Compound	Symmetry	System	Method	Result
Al4Pd3IrBa2	#115	-	ML-r2SCAN meta-GGA	ratio of bulk to shear moduli (K/G) 2.84
PdCoAgO4	#74	-	ML-r²SCAN+U	largest local moment 1.54 Bohr magnetons
SrBi2P4O14	#2	(1 1 2) face	ML-r²SCAN+U	occupied surface-state energy referenced to the valence band top 0.477 eV
Al3Na4Si3O12F	#218	-	ML-r2SCAN meta-GGA	vibrational Helmholtz free energy at 600 K -17 meV/atom